orthorhombic Mg25Zn6Cd4Te20As10 (space group P21212, orthorhombic)
functional: ML-DFT-HSE06
estimated band gap: 2.05 eV

tetragonal Fr2MnF4 (space group I4/mmm, tetragonal)
functional: ML-DFT-HSE06
estimated band gap: 4.67 eV